At the ML-r2SCAN with hybrid band edges level, amorphous Ti0.7Mg0.3O1.7 on 4H-SiC (remark: a learned potential made the glass; this method failed a lab check) shows an electron barrier height of -0.3 eV.
At the ML-r2SCAN with hybrid band edges level, Al0.5Ga0.5O0.91N0.39 deposited on GaN (remark: a learned potential made the glass; this method failed a lab check) shows an electron barrier height of 1.0 eV.
At the ML-r2SCAN with hybrid band edges level, Ga2Zr2O7 deposited on GaSb (remark: a learned potential made the glass; this method failed a lab check) shows an electron barrier height of 1.4 eV.
At the ML-r2SCAN with hybrid band edges level, amorphous Mg0.7Hf0.3O1.3 on monolayer WS2 (remark: a learned potential made the glass; this method failed a lab check) shows an electron barrier height of 2.7 eV.
At the ML-r2SCAN with hybrid band edges level, Lu0.8Sc0.2O1.5 deposited on 4H-SiC (remark: a learned potential made the glass; this method failed a lab check) shows an electron barrier height of 0.1 eV.
At the ML-r2SCAN with hybrid band edges level, amorphous Sc0.6Ga0.4O1.5 on monolayer MoTe2 (remark: a learned potential made the glass; this method failed a lab check) shows an electron barrier height of 1.5 eV.
At the ML-r2SCAN with hybrid band edges level, Si0.6Sc0.4O1.1N0.47 deposited on GaN (remark: a learned potential made the glass; this method failed a lab check) shows an electron barrier height of 2.5 eV.
According to ML-r2SCAN with hybrid band edges, Hf2Lu2O7 deposited on 4H-SiC (remark: a learned potential made the glass; this method failed a lab check) has an electron barrier height of 0.6 eV.
According to ML-r2SCAN with hybrid band edges, Pr0.8Sn0.2O1.6 deposited on GaN (remark: a learned potential made the glass; this method failed a lab check; 4f levels left out) has an electron barrier height of 0.8 eV.
According to ML-r2SCAN with hybrid band edges, Ta0.8Ba0.2O2.2 deposited on 4H-SiC (remark: a learned potential made the glass; this method failed a lab check) has an electron barrier height of 0.4 eV.
According to ML-r2SCAN with hybrid band edges, LaO0.91N0.39 deposited on GaN (remark: a learned potential made the glass; this method failed a lab check) has an electron barrier height of 0.5 eV.
According to ML-r2SCAN with hybrid band edges, Y2Ge2O7 deposited on ML WSe2 (remark: a learned potential made the glass; this method failed a lab check) has an electron barrier height of 1.1 eV.
At the ML-r2SCAN with hybrid band edges level, amorphous Be0.7Y0.3O1.15 on monolayer WS2 (remark: a learned potential made the glass; this method failed a lab check) shows an electron barrier height of 3.3 eV.
At the ML-r2SCAN with hybrid band edges level, Mg0.9Ti0.1O1.1 deposited on ML MoS2 (remark: a learned potential made the glass; this method failed a lab check) shows an electron barrier height of 3.1 eV.
According to ML-r2SCAN with hybrid band edges, Sr0.7Ga0.3O0.99N0.11 deposited on 4H-SiC (remark: a learned potential made the glass; this method failed a lab check) has an electron barrier height of -0.5 eV.
At the ML-r2SCAN with hybrid band edges level, Si0.8Zr0.2O2 deposited on 3C-SiC (remark: a learned potential made the glass; this method failed a lab check) shows an electron barrier height of 3.3 eV.
According to ML-r2SCAN with hybrid band edges, Pr0.9Hf0.1O1.55 deposited on ML MoSe2 (remark: a learned potential made the glass; this method failed a lab check; 4f levels left out) has an electron barrier height of 3.2 eV.
According to ML-r2SCAN with hybrid band edges, amorphous Ga2Si2O7 on InGaAs2 (remark: a learned potential made the glass; this method failed a lab check) has an electron barrier height of 2.4 eV.
According to ML-r2SCAN with hybrid band edges, La0.6Ga0.4O1.5 deposited on ML WSe2 (remark: a learned potential made the glass; this method failed a lab check) has an electron barrier height of 2.3 eV.
According to ML-r2SCAN with hybrid band edges, Ge0.9Sc0.1O1.42N0.35 deposited on ML MoS2 (remark: a learned potential made the glass; this method failed a lab check) has an electron barrier height of 0.7 eV.
According to ML-r2SCAN with hybrid band edges, Sm0.6Zn0.4O1.3 deposited on SiGe (remark: a learned potential made the glass; this method failed a lab check; 4f levels left out) has an electron barrier height of 1.2 eV.
According to ML-r2SCAN with hybrid band edges, Y0.7P0.3O1.8 deposited on ML MoS2 (remark: a learned potential made the glass; this method failed a lab check) has an electron barrier height of 3.5 eV.
According to ML-r2SCAN with hybrid band edges, HfO2 deposited on 4H-SiC (remark: a learned potential made the glass; this method failed a lab check) has an electron barrier height of 0.9 eV.
According to ML-r2SCAN with hybrid band edges, amorphous Tb0.5Ho0.5O0.91N0.39 on 4H-SiC (remark: a learned potential made the glass; this method failed a lab check; 4f levels left out) has an electron barrier height of -0.3 eV.
At the ML-r2SCAN with hybrid band edges level, Ta0.7Si0.3O2.35 deposited on InP (remark: a learned potential made the glass; this method failed a lab check) shows an electron barrier height of 2.1 eV.
According to ML-r2SCAN with hybrid band edges, Ta0.6Si0.4O1.67N0.42 deposited on Ge (remark: a learned potential made the glass; this method failed a lab check) has an electron barrier height of 1.7 eV.
According to ML-r2SCAN with hybrid band edges, Ta0.9Sc0.1O2.4 deposited on 3C-SiC (remark: a learned potential made the glass; this method failed a lab check) has an electron barrier height of 1.4 eV.
According to ML-r2SCAN with hybrid band edges, Zr0.9Al0.1O1.19N0.51 deposited on 4H-SiC (remark: a learned potential made the glass; this method failed a lab check) has an electron barrier height of -0.3 eV.
At the ML-r2SCAN with hybrid band edges level, Nb0.9In0.1O2.4 deposited on 4H-SiC (remark: a learned potential made the glass; this method failed a lab check) shows an electron barrier height of -0.2 eV.
According to ML-r2SCAN with hybrid band edges, Ga2O3 deposited on 4H-SiC (remark: a learned potential made the glass; this method failed a lab check) has an electron barrier height of -1.1 eV.
According to ML-r2SCAN with hybrid band edges, amorphous Nb0.7Ba0.3O2.05 on SiGe (remark: a learned potential made the glass; this method failed a lab check) has an electron barrier height of 1.0 eV.
According to ML-r2SCAN with hybrid band edges, Al0.6In0.4O1.29N0.14 deposited on SiGe3 (remark: a learned potential made the glass; this method failed a lab check) has an electron barrier height of 0.2 eV.